# Estimates from a network trained on simulations for materials that may not exist

ML-HSE06 run on La11OsF36 (P1) finished: estimated band gap = 3.40 eV
ML-HSE06 run on YIn3Mo3 (Pbca) finished: estimated band gap = 0.00 eV